These calculated values have been blurred a little, so none is exact

According to approximate r²SCAN, N hopping between interstitial positions in WS2 [P6_3/mmc] (bulk 2H, neutral charge state, unpaired electrons: 1) has a migration barrier (within the (0 0 1) plane) of 2.39 eV.